According to ML-r2SCAN with HSE06 band edges, Ti3Sb on InGaP2(110) (remark: this method failed a lab check) has an electron barrier of 0.78 eV.

According to ML-r2SCAN with HSE06 band edges, Au3In/InAlP2(001) (remark: this method failed a lab check) has an electron barrier of 1.34 eV.

At the ML-r2SCAN with HSE06 band edges level, LaPt5/diamond(001) (remark: this method failed a lab check) shows an electron barrier of 4.32 eV.

At the ML-r2SCAN with HSE06 band edges level, Ir2Si/GaN(000-1) (remark: this method failed a lab check) shows an electron barrier of 0.61 eV.

At the ML-r2SCAN with HSE06 band edges level, PdCu on Si(001), with segregated P (remark: this method failed a lab check) shows an electron barrier of 0.47 eV.

At the ML-r2SCAN with HSE06 band edges level, TaPt2/β-Ga2O3(100) (remark: this method failed a lab check) shows an electron barrier of 0.56 eV.

At the ML-r2SCAN with HSE06 band edges level, TiSe/ZnO(10-10) (remark: this method failed a lab check) shows an electron barrier of -0.24 eV.

According to ML-r2SCAN with HSE06 band edges, NiZn/AlGaN2(0001) (remark: this method failed a lab check) has an electron barrier of 1.74 eV.

According to ML-r2SCAN with HSE06 band edges, Cr3Ge/CdTe(001) (remark: this method failed a lab check) has an electron barrier of 0.46 eV.

At the ML-r2SCAN with HSE06 band edges level, ScZn/Ge(111) (remark: this method failed a lab check) shows an electron barrier of 0.34 eV.

At the ML-r2SCAN with HSE06 band edges level, Mg2Er/3C-SiC(110) (remark: this method failed a lab check; 4f levels left out) shows an electron barrier of 0.62 eV.

At the ML-r2SCAN with HSE06 band edges level, MoB on α-Ga2O3(0001) (remark: this method failed a lab check) shows an electron barrier of 0.58 eV.

At the ML-r2SCAN with HSE06 band edges level, Sc5Si3/Si(111), with segregated Te (remark: this method failed a lab check) shows an electron barrier of 0.20 eV.

At the ML-r2SCAN with HSE06 band edges level, Zr5Ge3/Si(001), with segregated Ca (remark: this method failed a lab check) shows an electron barrier of 0.21 eV.

According to ML-r2SCAN with HSE06 band edges, ErAu/AlGaN2(000-1) (remark: this method failed a lab check; 4f levels left out) has an electron barrier of 1.55 eV.

At the ML-r2SCAN with HSE06 band edges level, AuGa/Si(111) (remark: this method failed a lab check) shows an electron barrier of 0.74 eV.